Surrogate-model predictions

compound & space group & case & method & remark & 0/-1 level, VBM-referenced [eV] \\
\hline
4H-SiC & P63mc & Ag_Si-Li_i complex & ML-HSE06 & shallow levels aren't counted & 1.15 \\